Sr2Pd3PtSn4 [P-4m2]
functional: ML-r²SCAN
absorption cross section per particle volume (C_abs/V) for a small sphere immersed in water, 700 to 1350 nm: 4.56 μm²/μm³

Li2Al8Ni2W [C2221]
functional: ML-r²SCAN
imaginary part of the interband dielectric function at 1 eV: 32.6

CsCa(CO3)F [P-62m]
functional: ML-HSE
optical birefringence: 0.089

Fe2Ga5 [P63/mmc]
functional: ML-r²SCAN
E_ZPE: 30.8 meV per atom

Ba2Fe2OS2Cl2 [I4/mmm]
functional: ML-r2SCAN and HSE06
infrared intensity sum: 3607 km/mol

As2O5 [Cm]
functional: ML-r²SCAN
k²_max (thickness-shear mode): 3.2 %

TbNb4S8 [P63/mmc]
functional: ML-r²SCAN
Fermi-level density of states g(E_F) in the presence of SOC: 0.310 per eV per atom

Zn2In3PdRh [Pmma]
functional: ML-r²SCAN
F_vib including zero-point energy at 100 K: 15.6 meV per atom

Ba2Tb2Mn4O11 [Ibam]
functional: ML-r2SCAN+U
remark: 4f moments left out
logarithmic derivative of the magnetic moment with respect to volume: 0.26

Ta(110) on Pt2Si(112) (ThH2 structure)
functional: ML-r2SCAN+rVV10
interlayer distance at the interface: 2.13 angstrom

Mg4Zr5Be6Zn5O30 [R3m]
functional: ML-r²SCAN
rate of change of the band gap with pressure: -3 meV/GPa

RbYMo2Se2O10 [P-1]
functional: ML-r2SCAN+U
C66: 26.1 GPa

LaFeCuTe2 [I-4m2]
functional: ML-r²SCAN
reflectance trough wavelength: 534 nm

K4BaBr6 [Cmcm]
functional: ML-r2SCAN+rVV10 shifted to the HSE06 gap
refractive index at a wavelength of 589 nm: 1.70

Ca3Pb4Se8 [C2/m]
functional: ML-r2SCAN+rVV10
product of resistivity and mean free path: 45.2 ×10⁻¹⁶ Ω m²

Ta4MnSi4Mo2 [I4/mmm]
functional: ML-r²SCAN
width of the photon-energy range with hyperbolic dispersion: 0.000 eV